Approximate values from a learned model for materials that may not exist (not first-principles results):

Calculations on Ni2SnMn (Pmmn) with ML-r2SCAN meta-GGA yield an ε_2 at 633 nm of 15.0.
With ML-r2SCAN meta-GGA, we obtain for a neutral barium monovacancy in BaSi (Pm-3m, #221) a net magnetic moment of the vacancy supercell relative to the pristine supercell of -0.001 Bohr magnetons.